Every entry in this file is a machine-learned estimate of what the listed functional would return, not a calculated or measured result. Some random noise has been added.

With the estimated HSE06 functional, the sequential binding energy (energy with which the preformed neutral cluster holds one further neutral interstitial) for a vacancy whose nearest neighbours include two Sn in Si after capturing an interstitial Mn atom works out to 2.39 eV.
In this work, the relaxed work of separation (cost per unit area of detaching the film, with the impurity on the more favourable face) for the Ti(0001)-on-BaO-ended BaZrO3(001) (cubic perovskite structure) interface carrying 4.5 atoms of H per square nanometre (remark: not checked against measurements) at the estimated r2SCAN level is 1.2 J/m2.
In the estimated r2SCAN+rVV10 description of a layer of In(101) on a substrate of TiN(110) (rock salt structure) with an amount of Mn equivalent to 0.19 ML sandwiched between them (remark: this method has passed no lab check, and failed one on pairs that react), the relaxed film-substrate work of separation is about 2.1 J/m².
Result for Pt at an interstitial site paired with a single As atom replacing C at nearest-neighbour distance in C, estimated HSE06 level, neutral binding energy (referenced to the two isolated neutral defects, positive if pairing is favoured): about 2.5 eV.
Using estimated HSE06, we find that the pair binding strength (energy by which the neutral pair lies below its separate neutral constituents) for Sc on the Si sublattice as a nearest neighbour of an interstitial Mn atom in SiGe, ordered as zinc blende (the real alloy is random) is 1.8 eV.
Within estimated r2SCAN+rVV10, the film-substrate work of separation (including relaxation, with the impurity remaining on the surface where it is more stable) for the Mo(110)/Y2O3(110) (bixbyite structure) interface after the addition of H at a dose of 1.3e15 cm^-2 (remark: this method failed a lab check: a work of adhesion's change between two substrates) comes to about 0.8 J/m².
[estimated r2SCAN] The work of separation for TaN(001) (rock salt structure) coated with Al3Sc(111), with 9.7e14 B atoms per square centimetre at the boundary (remark: not checked against measurements) is about 2.2 J/m².
Estimated HSE06 | Si (Fd-3m) containing an interstitial S atom attached to the vacancy-dopant cluster Mg3V (remark: all defects neutral) | interstitial-to-cluster binding energy | 4.9 eV
Within the estimated r2SCAN approximation, the best-site segregation energy for substitutional C at the junction of Pt2Ge (Fe2P type) and Si(111) (remark: an idealized interface) takes the value 0.0 eV.
For the minimum segregation energy (interface minus semiconductor interior, at the most favourable site) for N occupying one Si site at the CaPb3/Si(001) interface (remark: an idealized interface), the estimated r2SCAN value is -2.5 eV.
The estimated r2SCAN data give the segregation energy (energy change on moving the dopant from inside the semiconductor to its most stable interface site) for substitutional Al on the Si site at the Si(001) face beneath a layer of YIn3 (remark: an idealized interface) as about -1.19 eV.
Here the interface segregation energy (referenced to the dopant inside the semiconductor, negative if the best interface site attracts it) for a single Sn atom replacing Si located at the Si(001)/Ti2Ga3 (relaxed from COD 1522704) boundary (remark: an idealized interface) is given by estimated r2SCAN as -0.19 eV.
Modelling interstitial Zr as a nearest neighbour of substitutional Li on the Ge site in SiGe, ordered as zinc blende (the real alloy is random) with estimated HSE06, one finds that the defect binding energy (pair and separate parts all uncharged, positive means bound) is 3.0 eV.
Property: sequential binding energy (energy with which the preformed neutral cluster holds one further neutral interstitial); system: the Li interstitial held at the vacancy-dopant cluster AlV in germanium; estimated HSE06 value: 1.3 eV.
This section concerns the nearest-neighbour configuration of a substitutional O atom and Cl at an interstitial site in C (Fd-3m) (remark: all defects neutral), whose defect-pair binding energy in estimated HSE06 is 7.79 eV.
